Predictions of a model fitted to DFT (not calculations).

| crystal | symmetry | case | functional | result |
|---|---|---|---|---|
| CaCr5Pt42 | P-3m1 | (0001) slab | ML-RPBE | S adsorption energy (RPBE) -1.33 eV |
| BeGeSbP | Cc | (010) slab | an ML model of the study of adsorption in HSE06+D4 (starting from r2SCAN's structures) | ΔE_ads(CO) at the HSE06-D4 level -0.84 eV |
| BiTa4Se8 | R3m | (11-20) slab | ML-RPBE | C adsorption energy (RPBE) 2.95 eV |
| InNbMoO7 | P-3 | (0001) slab | an ML model of the study of adsorption in HSE06+D4 (starting from r2SCAN's structures) | E_ads(H) from HSE06+D4 -0.08 eV |
| Sr3CrIr2O9 | P6_3/mmc | (0001) slab | ML-r²SCAN | adsorption energy of CO calculated with the r²SCAN functional -1.60 eV |
| AuGeTe4 | C2/m | (20-1) slab | ML-BEEF-vdW, on RPBE's structures | CO adsorption energy (BEEF-vdW) -0.04 eV |
| La9Y2Sc | P4/mmm | (111) surface | an ML model of the study of adsorption in HSE06+D4 (starting from r2SCAN+rVV10's structures) | E_ads(O) from HSE06+D4 -3.40 eV |
| LaAg3Br6 | C2 | (10-1) slab | an ML model of the study of adsorption in HSE06+D4 (starting from r2SCAN+rVV10's structures) | ΔE_ads(CO) at the HSE06-D4 level -0.45 eV |
| Ba2CrUO6 | Fm-3m | (100) surface | ML-RPBE | H adsorption energy (RPBE) -0.12 eV |
| La3Th2As5 | I4/mmm | (110) slab | ML-RPBE | RPBE adsorption energy of OH -1.21 eV |
| Mg2Sc3Cr6B18Rh | P2/m | (100) slab | ML-RPBE | C adsorption energy (RPBE) 1.74 eV |
| Ba2AuBi | Fm-3m | (110) surface | an ML model of the study of adsorption in HSE06+D4 (starting from r2SCAN's structures) | ΔE_ads(OH) at the HSE06-D4 level -0.89 eV |